Learned estimates of DFT results for possibly hypothetical materials

[ML-r²SCAN+U+rVV10] VTl₂KCl₆ (R-3, No. 148): mh* = 6 m₀
[ML-r²SCAN+rVV10] Ga₂PoS₄ (I4/m, No. 87): mh* = 1.3 m₀
[ML-r²SCAN+rVV10] Pu₇La₇Rb₁₇HSe₃₀ (P2₁/c, No. 14): mh* = 17 m₀
[ML-r2SCAN] TlYAs₂O₈ (I-4m2, No. 119): mh* = 3 m₀
[ML-r²SCAN+rVV10] SnGeSe₃ (C2/m, No. 12): mh* = 0.7 m₀
[ML-r²SCAN+U] cubic V₂HfO₇ (Pa-3, No. 205): mh* = 7 m₀
[ML-r2SCAN] Mg₁₂Sr₂Si₇ (P-3, No. 147): mh* = 0.4 m₀
[ML-r2SCAN] Ga₂ScBO₆ (C2/c, No. 15): mh* = 2.9 m₀
[ML-HSE06] Si11V4O26 (P-1): mh* = 25 m₀
[ML-r2SCAN] Rb₃ScB₂O₆ (P-3m1, No. 164): mh* = 2.0 m₀
[ML-r2SCAN] LiCa7LuMg3Al4N12 (P-1): mh* = 2.0 m₀
[ML-r²SCAN+U] Pu₂PdCa₂O₈ (C2/c, No. 15): mh* = 6 m₀